# Machine-learning estimates for real and hypothetical materials

Formula	Symmetry	Method	Hole effective mass [mₑ]
In20H15S10O3	No. 15	ML-r2SCAN+rVV10	3.2
In2CuO4	No. 139	ML-DFT-r2SCAN	1.4